Estimates for ideal, clean interfaces

With surrogate r2SCAN+rVV10, we obtain for R-3m RbHoSe2(10-14) with a P63/mcm Zr5Al3C(10-11) overlayer (remark: this method failed a lab check: work of separation) a work of separation of 1.3 J/m^2.

Calculations on Pm-3n V3Sb(100) with a R-3m PtCoO2(11-20) overlayer with surrogate r2SCAN+rVV10 yield a work of separation of 4.2 J/m^2.

With surrogate r2SCAN+rVV10, we obtain for Fdd2 PtF4(110) on P42/m La2Pd2O5(100) a work of separation of 2.4 J/m^2.

With surrogate r2SCAN+rVV10, we obtain for R-3m BaSiF6(10-10) with a Pm-3m YZn(110) overlayer (remark: this method failed a lab check: work of separation) a work of separation of 0.5 J/m^2.

Calculations on Fm-3m Na2Se(110) with a Fm-3m Ir(110) overlayer with surrogate r2SCAN+rVV10 (remark: this method failed a lab check: work of separation) yield a work of separation of 1.6 J/m^2.

With surrogate r2SCAN+rVV10, we obtain for Pmc21 ScAlN2(110) [wurtzite (10-10)] with an I4/mcm BaTe2(112) overlayer a work of separation of 1.1 J/m^2.

Calculations on P-6m2 NbN(10-11) on I4/mcm TlInTe2(110) with surrogate r2SCAN+rVV10 (remark: this method failed a lab check: work of separation) yield a work of separation of 2.2 J/m^2.

With surrogate r2SCAN+rVV10, we obtain for P63/mcm Zr5Ge3(10-10) on P63/mcm Hf5Si3(10-10) a work of separation of 4.8 J/m^2.

Calculations on Fm-3m Co(111) with an Im-3m Cr(111) overlayer with surrogate r2SCAN+rVV10 yield a work of separation of 4.4 J/m^2.

Calculations on P21212 As2SO6(001) with an I41/amd Sn(110) overlayer with surrogate r2SCAN+rVV10 (remark: this method failed a lab check: work of separation) yield a work of separation of 0.3 J/m^2.

Calculations on Im-3m Ta(100) with a Cmcm V2B3(010) overlayer with surrogate r2SCAN+rVV10 yield a work of separation of 5 J/m^2.

Calculations on P41212 SiO2(101) on R-3c TeO3(0001) with surrogate r2SCAN+rVV10 yield a work of separation of 2.8 J/m^2.

Calculations on Pd(001) on N-ended Ta2N(0001) (ε-Fe2N structure) with surrogate r2SCAN+rVV10 (remark: this method has passed no lab check, and failed one on pairs that react) yield a work of separation of 2.7 J/m^2.

With surrogate r2SCAN+rVV10, we obtain for P4/mcc TaTe4(100) with an I4/mcm Co2B(110) overlayer a work of separation of 2.5 J/m^2.

Calculations on P4/mmm TiAlN2(001) [rock salt (100)] with a Cmcm CaAg(111) overlayer with surrogate r2SCAN+rVV10 yield a work of separation of 1.2 J/m^2.

Calculations on F-43m Li2AgSb(100) with a Pm-3m ThRh3(100) overlayer with surrogate r2SCAN+rVV10 (remark: this method failed a lab check: work of separation) yield a work of separation of 3 J/m^2.

With surrogate r2SCAN+rVV10, we obtain for P4/mbm Mo3B2(100) on Ibam Ba2ZnSb2(011) (remark: this method failed a lab check: work of separation) a work of separation of 2 J/m^2.

Calculations on F-43m GaAs(110) with a Fm-3m RaF2(111) overlayer with surrogate r2SCAN+rVV10 yield a work of separation of 0.9 J/m^2.

Calculations on P63mc MoN(10-11) with a P-421c Pd4S(100) overlayer with surrogate r2SCAN+rVV10 yield a work of separation of 3.1 J/m^2.

With surrogate r2SCAN+rVV10, we obtain for Pnma PtSi(011) with a P42/mnm RuO2(101) overlayer a work of separation of 2.3 J/m^2.

Calculations on Fd-3m ZnGa2O4(100) with a F-43m AlAs(100) overlayer with surrogate r2SCAN+rVV10 yield a work of separation of 3.1 J/m^2.

Calculations on P-4m2 Ga2AsP(100) [zincblende (110)] with a Fm-3m Ag(111) overlayer with surrogate r2SCAN+rVV10 (remark: this method failed a lab check: work of separation) yield a work of separation of 1.2 J/m^2.

With surrogate r2SCAN+rVV10, we obtain for the IrO2(101)–AgMg(110) interface (remark: this method has passed no lab check, and failed one on pairs that react) a work of separation of 2.8 J/m^2.

With surrogate r2SCAN+rVV10, we obtain for the PbF2(110)–NiAl(110) interface (remark: this method failed a lab check: a work of adhesion's change between two substrates) a work of separation of 0.9 J/m^2.

Calculations on Pm-3m NiAl(110) with a P63/m Ti3Se4(10-10) overlayer with surrogate r2SCAN+rVV10 yield a work of separation of 1.4 J/m^2.

With surrogate r2SCAN+rVV10, we obtain for Pa-3 MgSe2(110) with a Fm-3m HfN(100) overlayer (remark: this method failed a lab check: work of separation) a work of separation of 2.1 J/m^2.

With surrogate r2SCAN+rVV10, we obtain for P6/mmm LaCu2(10-11) with a P63/mmc PtSb(10-10) overlayer a work of separation of 2.3 J/m^2.

With surrogate r2SCAN+rVV10, we obtain for Immm V3B4(112) on Pmmn Cu3Al(001) a work of separation of 3.2 J/m^2.

Calculations on C2/m NbSb2(10-1) with a Pnma TiSi(210) overlayer with surrogate r2SCAN+rVV10 yield a work of separation of 1.4 J/m^2.

With surrogate r2SCAN+rVV10, we obtain for P63/mmc MoS2(0001) with a P63/mcm Y5Si3(0001) overlayer (remark: this method failed a lab check: work of separation) a work of separation of 1.4 J/m^2.

Calculations on the OsO2(110)–CoAl(110) interface with surrogate r2SCAN+rVV10 (remark: this method has passed no lab check, and failed one on pairs that react) yield a work of separation of 2.9 J/m^2.

Calculations on P4/mmm FePt(101) on R-3m CaGa2As2(11-20) with surrogate r2SCAN+rVV10 (remark: this method failed a lab check: work of separation) yield a work of separation of 2.2 J/m^2.